formula, symmetry, case, theory, remark, result
Hg-doped Co at 900 K, -, -, ML-r2SCAN, -, free energy of segregation to grain boundaries -0.69 eV
Lu2Ti2O7(001) surface, C2/m, from the bulk band edges, ML-r2SCAN, -, ionization energy 7.46 eV
BiGaB3O7, Aem2, -, ML-HSE06, -, electronic permittivity 3.92
amorphous Ti0.53Mg0.19Zn0.17Bi0.11O1.58, -, -, ML-r2SCAN+rVV10, a learned potential made the glass, density 4.85 g/cm³
Tl3PuF7, Cm, -, ML-r2SCAN+U, -, bulk modulus 28.8 GPa
GaSiIrPbSe4, Pna21, -, ML-DD-RSH-CAM with spin-orbit coupling, -, predicted band gap 1.69 eV
Ti5Ta2N10(100) surface, C2/m, -, ML-r2SCAN, -, surface energy 1.13 J/m²
Hf10MoSb5(110) surface, I422, -, ML-r2SCAN, -, surface energy 1.42 J/m²